Crystal & Space group & Case & Theory & Remark & Result \\
\hline
ordered Mg0.5Zn0.5O & P4/nmm & (001)-oriented surface & ML-r2SCAN meta-GGA & - & specific surface energy 0.88 J/m^2 \\
HfTiSiN4 & P4122 & - & ML-r2SCAN meta-GGA & - & bulk modulus K 254 GPa \\
C8H7BF3K & Pca21 & - & ML-r2SCAN meta-GGA & - & low-frequency dielectric constant 3.70 \\
ScY/amorphous SiO2 stack & - & - & ML-r2SCAN meta-GGA & a learned potential made the glass; this method failed a lab check & eWF 3.23 eV \\
SrInAlSe4 & P4/nbm & Al–In antisite pair, charge: 0 & ML-r2SCAN+rVV10 & - & site-exchange energy for two neighboring atoms 0.12 eV \\
ordered Mg0.6Zn0.4MnGe & P-62m & - & ML-r2SCAN meta-GGA & without LO-TO splitting & highest Γ-point phonon frequency 280 cm^-1 \\
Cd4AgPbAuS7 & Cmc21 & - & ML-r2SCAN meta-GGA & - & effective hole mass 1.08 m₀ \\
Ba2Al3CrS8 & R-3m & - & ML-HSE06 hybrid DFT & - & high-frequency relative permittivity 5.32 \\